Estimates from a network trained on simulations:

formula  space group  system  theory  remark  result
Hf  P6$_3$/mmc  dilute La impurity  ML-DFT (r2SCAN)  -  heat of solution from its element 1.15 eV
SrAu$_2$I$_2$  P-3m1  -  ML-hybrid DFT (HSE06)  -  estimated band gap 0.57 eV
Ge$_2$Si$_2$IBr  P2/m  -  ML-r²SCAN, averaged at 300 K, over all directions  -  mean hole mass 0.41 mₑ
Mg12In8Ag5Hg15  P4/mmm  -  ML-DFT (r2SCAN)  -  energy of formation -0.14 eV per atom
W  -  dilute Bi impurity  ML-DFT (r2SCAN)  -  heat of solution from its element 3.99 eV
bcc Ge  -  dilute Si impurity  ML-DFT (r2SCAN)  -  heat of solution from its element 0.37 eV
amorphous B$_{66}$N$_7$H$_{27}$ (ρ = 2.025 g/cm³)  -  -  ML-r²SCAN+rVV10  a learned potential made the glass  Young's modulus 216 GPa
U2Co3Ga  P63/mmc  Co and Ga on each other's sites, charge: 0  ML-DFT (r2SCAN)  -  energy to exchange two nearby atoms 1.16 eV
FeGe4  I4/m  neutral Fe vacancy, Fe-rich  ML-DFT (r2SCAN)  -  defect formation energy 1.09 eV
amorphous As$_{33}$Ge$_4$Se$_{53}$S$_{10}$  -  -  an ML model of a learned potential  -  density 4.00 g/cm³
AgZnAsO$_4$  P2$_1$/c  Ag-on-Zn antisite defect (Ag$_{\mathrm{Zn}}$)  ML-r²SCAN with HSE06 band edges  further charges may be stable  transition level above valence band (0/-1) 1.73 eV
KLi$_2$GaN$_2$ (100) surface  I4/mmm  -  ML-DFT (r2SCAN)  -  surface energy 0.70 J/m²
AlN(0001)–NbSn$_2$ interface  -  -  ML-r²SCAN with HSE06 band edges  this method failed a lab check  electron barrier 1.85 eV
CdF$_2$(111)/Ta(110) interface  -  -  ML-r²SCAN+rVV10 with HSE06 band edges  -  electron barrier 0.19 eV
Ti$_3$Mn$_2$Fe (010) surface  Pc  -  ML-DFT (r2SCAN)  -  surface energy 2.02 J/m²
Sr$_3$Sn$_5$O$_4$  Immm  -  ML-r²SCAN+rVV10  -  bulk modulus 50.9 GPa